Machine-learning estimates, not calculations

According to estimated r2SCAN+rVV10, Pm-3m LuPd(111) deposited on I4/mmm VNi3(112) has a work of separation of 3.5 J/m².
According to estimated r2SCAN+rVV10, R-3m Sb(01-15) deposited on I-42d SiO2(101) (remark: this method failed a lab check: work of separation) has a work of separation of 1.1 J/m².
According to estimated r2SCAN+rVV10, I41/amd YSi2(001) on Fd-3m LaRh2(111) has a work of separation of 3.3 J/m².
According to estimated r2SCAN+rVV10, I-42d CdSiAs2(101) on F-43m LiAlSi(110) has a work of separation of 0.9 J/m².